Surrogate-model predictions

## alpha-quartz SiO2 (P3221), Be on Si's site next to Sr on Si's site
estimated HSE06 results
remark: shallow levels aren't counted
transition level above valence band (+2/+1): 0.38 eV

## o-hafnium oxide (Pca2$_{1}$), (Ba$_{Hf}$–Re$_{Hf}$) defect complex
estimated HSE06 results
binding energy (positive if they attract) (Fermi level at mid-gap): 0.65 eV